Rough figures, taken from calculations and perturbed at random

wurtzite aluminum nitride in P6₃mc, hexagonal, Ti_Al–Hᵢ center by approximate HSE → pair binding energy (positive = bound) for neutral pair from neutral constituents 2.1 eV
polar orthorhombic hafnium oxide in Pca2₁, orthorhombic, C_O–Ta_Hf center by approximate HSE (remark: some electrons of C_O–Ta_Hf(-5) may be the host's own; C_O–Ta_Hf(-5) may not be converged) → (5−/3−) charge transition level below the CBM 0.29 eV
monoclinic zirconia, Ga_Zr–Hf_Zr center by approximate HSE → pair binding energy (positive = bound) for (Ga_Zr-Hf_Zr)⁰ from Ga_Zr⁰ + Hf_Zr⁰ 0.34 eV
zinc-blende GaAs in F-43m, S on As's site next to Te on As's site by approximate HSE (remark: the host may rearrange around S_As–Te_As(0)) → (0/2+) charge transition level above the VBM 1.41 eV
wurtzite gallium nitride in P6₃mc, hexagonal, Mg_Ga–P_N center by approximate HSE (remark: Mg_Ga–P_N(+5) may not be converged; Mg_Ga–P_N can rearrange into a lower defect) → (0/5+) charge transition level above the VBM 0.7 eV
diamond cubic silicon, In_Si–Niᵢ center by approximate HSE → pair binding energy (positive = bound) for (In_Si-Niᵢ)⁰ from In_Si⁰ + Niᵢ⁰ 0.79 eV
zinc-blende indium phosphide, C_P–Zn_In center by approximate HSE → pair binding energy (positive = bound) for (C_P-Zn_In)⁻ from C_P⁻ + Zn_In⁻ + h⁺ -0.13 eV
monoclinic gallium oxide, Mg_Ga–Vac_Ga center by approximate HSE (remark: Mg_Ga–v_Ga(+2) can rearrange into a lower defect; the host may rearrange around Mg_Ga–v_Ga(+2); Mg_Ga–v_Ga(+1) can rearrange into a lower defect; the host may rearrange around Mg_Ga–v_Ga(+1); Mg_Ga–v_Ga can rearrange into a lower defect) → (+/2+) charge transition level above the VBM 0.69 eV
hexagonal boron nitride, diffusion of interstitial H, 1- charge state by approximate r²SCAN → ΔE_m for migration in the (0 0 1) plane 0.33 eV
cubic MgO (magnesium oxide) in Fm3̄m, cubic, Vac_Mg–Hᵢ center by approximate HSE → pair binding energy (positive = bound) for (Vac_Mg-Hᵢ)⁺ from Vac_Mg⁰ + Hᵢ⁺ 2.12 eV
gallium antimonide-I, Si_Sb–Vac_Ga center by approximate HSE (remark: Si_Sb–v_Ga can rearrange into a lower defect) → pair binding energy (positive = bound) for (Si_Sb-Vac_Ga)³⁻ from Si_Sb⁻ + Vac_Ga²⁻ -0.95 eV
alpha-Al2O3 in R-3c, Ca on Al's site next to Cl on O's site by approximate HSE → pair binding energy (positive = bound) for (Ca_Al-Cl_O)⁰ from Ca_Al⁻ + Cl_O⁺ 0.94 eV
4H-SiC in P63mc, interstitial H next to interstitial N by approximate HSE (remark: N_i can rearrange into a lower defect) → pair binding energy (positive = bound) for (Hᵢ-Nᵢ)⁺ from Hᵢ⁺ + Nᵢ⁰ 2.12 eV
sphalerite zinc selenide, Li_Zn–N_Se center by approximate HSE (remark: the host may rearrange around Li_Zn–N_Se(+1)) → (−/+) charge transition level above the VBM -0.19 eV
beta-silicon nitride in P6₃/m, hexagonal, Al_Si–O_N center by approximate HSE (remark: the host may rearrange around Al_Si–O_N(-2); the host may rearrange around O_N(-1)) → pair binding energy (positive = bound) for (Al_Si-O_N)²⁻ from Al_Si⁻ + O_N⁻ -0.35 eV
wurtzite zinc oxide in P6₃mc, hexagonal, Sn_Zn–Sn_Zn center by approximate HSE → pair binding energy (positive = bound) for (Sn_Zn-Sn_Zn)²⁺ from Sn_Zn⁺ + Sn_Zn⁺ 0.31 eV
zinc-blende ZnTe, Cl_Te–N_Te center by approximate HSE → pair binding energy (positive = bound) for E_F at midgap 0.48 eV
wurtzite BeO in P63mc, B on Be's site next to a vacancy of Be by approximate HSE → pair binding energy (positive = bound) for (B_Be-Vac_Be)⁺ from B_Be⁺ + Vac_Be⁰ 0.37 eV
zircon-type hafnium silicate, diffusion of interstitial Ti, 4+ charge state by approximate r²SCAN (remark: r2SCAN's barrier changed by +0.55 eV from the smaller supercell to the larger, so it may not be converged in the cell's size) → migration barrier along [0 0 1] 1.03 eV
2H-WSe2 in P63/mmc, Cl on Se's site next to interstitial H by approximate HSE → (0/+) charge transition level above the VBM 0.41 eV
alpha-quartz silica, C_Si–Mg_Si center by approximate HSE (remark: C_Si–Mg_Si(+2) can rearrange into a lower defect; the host may rearrange around C_Si–Mg_Si(+2); the host may rearrange around C_Si–Mg_Si(+1); C_Si–Mg_Si can rearrange into a lower defect) → (+/2+) charge transition level above the VBM 0.29 eV
rhombohedral lithium tantalate, diffusion of interstitial Cu, 2+ charge state, unpaired electrons: 1 by approximate HSE → ΔE_m for migration in the (0 0 1) plane 1.1 eV
HfZrO4 in Pc, F on O's site next to Ti on Hf's site, an ordered alloy by approximate HSE → pair binding energy (positive = bound) for (F_O-Ti_Hf)⁰ from F_O⁺ + Ti_Hf⁻ 0.8 eV
bixbyite yttrium oxide, N_O–Vac_O center by approximate HSE → (+/2+) charge transition level above the VBM 1.54 eV